Estimates, from a fitted model

For each compound: ML-estimated heat of formation [eV/atom]; ML-estimated mean atomic volume [Å³]; ML-estimated polycrystalline bulk modulus [GPa]; ML-estimated thermal conductivity [W/(m K)]; ML-estimated elastic modulus [GPa]
Sc5Si4 is -0.89 18.77 100 3.56 150
NaBiF4 is -2.61 14.33 54 1.14 64
CuGa6 is -0.07 17.38 70 48.7 95
TiAu2Al is -0.50 16.07 153 13.6 87
AgCeO3 is -2.27 13.88 121 3.31 117
Sc3Si is -0.62 21.1 75 3.90 117
Rb3GaH6 is -0.27 19.24 13.2 1.31 22.1
TlAg9Se5 is -0.15 21.7 54 0.194 35.5
Ce2IrN3 is -1.31 13.79 199 7.1 224
MnCo2S4 is -0.64 15.87 97 4.28 110
LiY3O5 is -3.58 13.13 118 2.95 160
KRb2LaBr6 is -2.13 40.0 13.1 0.60 16.2
Ba2GeMn3O10 is -2.35 13.05 109 1.75 128
GeAu is -0.01 18.70 95 37.7 78
NdW6O8 is -1.85 12.63 189 3.83 206
ScO2 is -3.31 10.66 197 11.3 235